# A fitted model's guesses (not first-principles results)

crystal	symmetry	case	theory	remark	result
Hf3Ni5P4	Pm	-	ML-r²SCAN	-	minimum unscreened plasma energy over polarizations 1.17 eV
Co2Ru2O7	Fd-3m	-	ML-r2SCAN+U	-	absorptive part of the interband relative permittivity at 1.25 eV 11.0
AgCrSiSe4	Imma	-	ML-r²SCAN	-	F_vib(200 K) 9.0 meV atom⁻¹
Fe2Ti3Zn(VO4)6	P1	-	ML-r2SCAN+U	-	gap to the next-higher conduction band in the same spin channel 0.02 eV
Ba4ScRuO8	Cmmm	calculated at 300 K	ML-r2SCAN+U	-	median mean free path of heat-carrying phonons 49 nm
Cs2MoSe4	Pnma	-	ML-r2SCAN+rVV10	-	Young's modulus 22.0 GPa
HT-PdYbSb	-	-	ML-r²SCAN	-	C66 36.1 GPa
KSn(TeO4)F	P-1	-	ML-r²SCAN	-	C66 23.2 GPa
Sc3Co2In	P4/mmm	-	ML-r²SCAN	-	absorptive part of the interband relative permittivity at 0.75 eV 20.9
YbY5Pb6	C2/m	-	ML-r2SCAN+rVV10	-	V/N 28.8 Å^3/atom
monoclinic Te2O5(10-1) on a hexagonal CdS(0001)A substrate	-	-	ML-r2SCAN+rVV10	-	interface dipole 0.90 eV
Ba2RhPd4Sb3	P-4m2	-	ML-r²SCAN	-	density of electronic states at ε_F 0.701 per eV per atom
SmTi2GaH3O9	P-1	at 300 K	ML-r2SCAN+rVV10	-	c-axis lattice thermal conductivity 2.81 W/m-K
Ba2Cr2Ti4O13	C2/m	-	ML-r2SCAN+U	-	m_dh* 12.8 mₑ
Cs3TiMnSnPb36	C2/m	-	ML-r²SCAN	-	root-mean-square Fermi velocity 4.76 ×10⁵ m/s
Sr2Rh2(PS4)3F2	P-1	-	ML-r2SCAN+U shifted to the HSE06 gap	-	limiting efficiency of a 0.5-micrometre-thick solar cell based on the direct absorption spectrum 22.5 %
PdSe3	C2/m	-	ML-r²SCAN	-	shear wave velocity 1.58 km s⁻¹
Ba2ScGaO5	Imma	calculated at 300 K	ML-r²SCAN	-	upper cut-off frequency enclosing 90% of the integrated spectral thermal conductivity κ(ω) 308 cm-1
La5MgZn4	P4/mmm	-	ML-r²SCAN	-	absorptive part of the interband relative permittivity at 0.5 eV 48
BaAu2SnS4	C2221	H interstitial defect (H_i), growth conditions most conducive to defect formation	ML-r2SCAN+rVV10 with HSE06 band edges	further charges may be stable	E_f(q = 0, E_F = E_VBM) 1.95 eV
Y8CuPd10Pt2	P-6m2	-	ML-r²SCAN	-	percentage of solar radiation absorbed by an opaque slab 43.4 %
LaHfCu	P4/nmm	-	ML-r²SCAN	-	ρλ figure of merit along the worst transport axis 23.5 ×10⁻¹⁶ Ω m²
PuOBr3	P42/mnm	calculated at 300 K	ML-r2SCAN+rVV10	-	lattice thermal conductivity 1.64 W/m-K
Ca2LaPaP4	P2/m	-	ML-r2SCAN+rVV10	-	energy difference between the first and second conduction bands 0.17 eV
Cd2Ge2AsP3	C2	-	ML-r²SCAN	-	zero-point energy 38.1 meV atom⁻¹
junction between Ge0.28125Si0.71875 and Zn0.6875Cd0.1875Mg0.125Se on Si0.25Ge0.75(001)	-	-	ML-HSE06 + SOC	-	estimated band gap of the first layer 0.82 eV
Sb13B49Te38 glass (at.%)	-	-	ML-r2SCAN+rVV10	a learned potential made the glass	⟨CN⟩ 4.3
LaScCu2	P4/mmm	-	ML-r²SCAN	-	ρλ along the most favorable axis 9.4 ×10⁻¹⁶ Ω m²
NiBr2F8	R3m	-	ML-r2SCAN+rVV10 shifted to the HSE06 gap	-	Δn at 589 nm 0.26
HfPdAl2	Cmcm	-	ML-r²SCAN	-	ε_1 at 633 nm 0.5
Al3Co4Ni3As3O21	P21/m	-	ML-r2SCAN+U shifted to the HSE06 gap	-	long-wavelength index of refraction 1.98
C12H15NOS	P-1	-	ML-HSE06	-	birefringence magnitude 0.257